Calculated results with some random noise added

approximate HSE06 run on wurtzite GaN, nearest-neighbor pair of the N vacancy and In on the Ga site finished: ε(+1/0) measured down from the conduction band edge = -0.08 eV